# Surrogate-model predictions for possibly hypothetical materials (not first-principles results)

* P6_3/mmc NbSe2(0001)/P-43m Cu3NbSe4(110) interface: ML-r2SCAN+rVV10 (remark: this method failed a lab check) work of interfacial separation 0.5 J m⁻²